Estimated by a model fitted to DFT

Task: estimate the ML-predicted r2SCAN+rVV10 result for Sn (110) on an YNi₂ (110) substrate.
Answer: work of separation 2.85 J/m²

Q: What does ML-predicted r2SCAN+rVV10 give for Ge (110) on a BaSrTi₂O₆ (100) [perovskite (110)] substrate?
A: The work of separation is 1.23 J/m².